Machine-learning estimates, not calculations

Au (110) on monoclinic Ga2O3 (100) / estimated r²SCAN+rVV10 (remark: this method failed a lab check: work of separation) / work of separation 0.75 J m-2
Ti2InN (0001) on Mo2GaC (0001) / estimated r²SCAN+rVV10 / work of separation 6.21 J m-2
Nb (110) on PtCoO2 (01-12) / estimated r²SCAN+rVV10 / work of separation 4.09 J m-2
CdTe (110) on CuCl (110) / estimated r²SCAN+rVV10 / work of separation 0.2 J m-2